Surrogate-model predictions

Crystal	Space group	Case	Method	Remark	Result
zinc-blende GaAs	F-43m	Cl on As's site next to Si on Ga's site	surrogate HSE	-	E_bind (Cl_As⁰ + Si_Ga⁺¹ ⇌ (Cl_As-Si_Ga)⁺¹, positive = bound) 0.35 eV
MgO	Fm-3m	C on O's site next to Zr on Mg's site	estimated HSE	shallow levels aren't counted	transition level ε(+4/+2) measured from the VBM 1.38 eV
boron nitride	F-43m, no. 216	Fe at an interstitial site complexed with a Re dopant on a B site	surrogate HSE	-	E_bind (Re_B⁺¹ + Fe_i⁺¹ ⇌ (Re_B-Fe_i)⁺², positive = bound) 0.15 eV
HfO2	Pca21	B on Hf's site next to W on Hf's site	ML-predicted HSE	shallow levels aren't counted	transition level ε(0/−1) measured from the VBM 3.82 eV